Approximate values from a learned model for materials that may not exist (not simulated directly).

[ML-r2SCAN] U2CN2Cl2 (C2/m, #12), T/K = 300: wave-like tunneling share of κ_L in percent = 3
[ML-r2SCAN] Y2SN (R-3m, #166): position of the reflectivity dip = 448 nm
[ML-r2SCAN] Mo6AgKS6 (P-6, #174): imaginary part of the interband dielectric function at 3 eV = 14
[ML-HSE06+D3] TeOF2 (Imm2, #44): atomic volume = 16 Å3/atom
[ML-r2SCAN+rVV10 and r2SCAN] Ag2CuGa2AlI12 (I-4, #82): max. longitudinal piezo voltage constant g = 82 mV m/N
[ML-PBEsol] Re3Hf3N (Fd-3m, #227): Young's modulus = 315 GPa
[ML-r2SCAN] Ta4GeSiC2 (P-6m2): spectral extent of optical hyperbolicity = 0.00 eV
[ML-r2SCAN] InAg4MgNi2 (R-3m, #166): imaginary part of the relative permittivity at 633 nm = 14
[ML-r2SCAN] VSbSe4O12 (P2_1/c, #14): Young's modulus = 71 GPa
[ML-r2SCAN+U] Pb2Ga2Ba2F13 (P2, #3): predicted volume deformation potential of the minimum direct band gap = 0.4 eV
[ML-r2SCAN] CrAg2LaGe (Imm2, #44): imaginary part of the interband dielectric function at 3 eV = 12
[ML-r2SCAN] CoMnCrSi (F-43m, #216): d ln μ/d ln V of the magnetic moment μ = 1.8
[ML-r2SCAN] SnTi3N4 (Pm-3m, #221): visible light transmission (VLT) through a 10 nm film = 54 %
[ML-r2SCAN] SrBa3Se3O14 (Cmce, #64): c-axis electron effective mass = 0.7 m_e
[ML-r2SCAN] RhPdF6 (R-3, #148), T/K = 300: frequency at 90% cumulative lattice thermal conductivity = 133 cm-1
[ML-r2SCAN+rVV10] Sc2Ca5Sb6 (Pbam, #55): cohesive energy of the solid = 3.9 eV/atom